Task: estimate the ML-r2SCAN+rVV10 result for amorphous aluminum potassium silicon oxide (K/(Al+K+Si) = 0.28, Si/(Al+K+Si) = 0.19) (remark: a learned potential made the glass).
Answer: formation energy -2.99 eV atom⁻¹

Task: estimate the ML-r2SCAN+rVV10 result for amorphous H-Ta (49 at.% Ta, balance H, mass density 2.080 g cm⁻³) (remark: a learned potential made the glass).
Answer: formation energy 0.01 eV atom⁻¹

Task: estimate the ML-r2SCAN+rVV10 result for amorphous Sr-Pb-O (cation ratio Sr:Pb = 87:13) (remark: a learned potential made the glass).
Answer: formation energy -2.66 eV atom⁻¹

Q: What does ML-r2SCAN+rVV10 give for amorphous tellurium aluminum oxide (Al/(Te+Al) = 0.26) (remark: a learned potential made the glass)?
A: The formation energy is -1.55 eV atom⁻¹.

Task: estimate the ML-r2SCAN+rVV10 result for amorphous ZnSiON (23.3 at.% Zn, 20.6 at.% Si, 39.3 at.% O and 16.8 at.% N) (remark: a learned potential made the glass).
Answer: formation energy -1.84 eV atom⁻¹

Q: What does ML-r2SCAN+rVV10 give for amorphous Ag-Se-Te-In (17 at.% Se, 14 at.% Te and 10 at.% In, balance Ag) (remark: a learned potential made the glass)?
A: The formation energy is -0.07 eV atom⁻¹.

Task: estimate the ML-r2SCAN+rVV10 result for amorphous In77W23 oxide (remark: a learned potential made the glass).
Answer: formation energy -1.93 eV atom⁻¹

Q: What does ML-r2SCAN+rVV10 give for amorphous aluminum zirconium calcium oxide (Al0.85Zr0.11Ca0.04O1.535) (remark: a learned potential made the glass)?
A: The formation energy is -3.29 eV atom⁻¹.

Task: estimate the ML-DFT-r2SCAN result for amorphous Fe78B13Al9 (remark: a learned potential made the glass).
Answer: formation energy 0.02 eV atom⁻¹

Q: What does ML-r2SCAN+rVV10 give for amorphous silicon phosphorus strontium oxide (P/(Si+P+Sr) = 0.36, Sr/(Si+P+Sr) = 0.14) (remark: a learned potential made the glass)?
A: The formation energy is -2.80 eV atom⁻¹.

Task: estimate the ML-r2SCAN+rVV10 result for amorphous Se-As-Si (19 at.% As and 19 at.% Si, balance Se) (remark: a learned potential made the glass).
Answer: formation energy -0.24 eV atom⁻¹

Q: What does ML-DFT-r2SCAN give for amorphous W-Pt-Co-B (23 at.% Pt, 10 at.% Co and 7 at.% B, balance W) (remark: a learned potential made the glass)?
A: The formation energy is 0.14 eV atom⁻¹.